Surrogate-model predictions

## tetragonal rutile SnO2, Sc-Ti pair (Sc_Sn–Ti_Sn)
ML-estimated HSE results
pairing energy (energy cost of separating the pair) for (Sc_Sn–Ti_Sn)^1- formed from Sc_Sn^1- + Ti_Sn^0: 0.21 eV

## alpha-GaN, Sn-Te pair (Sn_Ga–Te_N)
ML-predicted HSE results
pairing energy (energy cost of separating the pair) for (Sn_Ga–Te_N)^1+ formed from Sn_Ga^1+ + Te_N^1+ + e⁻: -0.72 eV

## HfZrO4 in Pc, La on Zr's site next to Se on O's site, an ordered alloy
ML-HSE results
pairing energy (energy cost of separating the pair) for Fermi level at the host's own trapped hole's level: 1.01 eV

## diamond cubic Si in Fd-3m, Bi on Si's site next to interstitial Cl
ML-predicted HSE results
pairing energy (energy cost of separating the pair) for (Bi_Si–Cl_i)^0 formed from Bi_Si^0 + Cl_i^0: 0.58 eV

## α-Ge, pair made of a substitutional P dopant and the vanadium interstitial
ML-HSE results
pairing energy (energy cost of separating the pair) for (P_Ge–vanadium_i)^2+ formed from P_Ge^1+ + vanadium_i^1+: -0.14 eV

## α-quartz SiO2 in P3221, Li on Si's site next to interstitial Li
surrogate HSE results
pairing energy (energy cost of separating the pair) for EF = Ev + Eg/2: 3.38 eV

## theta-Al2O3 in C2/m, no. 12, N-Li pair (N_O–Li_i)
ML-HSE results
pairing energy (energy cost of separating the pair) for (N_O–Li_i)^0 formed from N_O^1- + Li_i^1+: 0.92 eV

## w-AlN, Na-Cr pair (Na_Al–Cr_i)
ML-HSE results
pairing energy (energy cost of separating the pair) for (Na_Al–Cr_i)^0 formed from Na_Al^2- + Cr_i^2+: 3.14 eV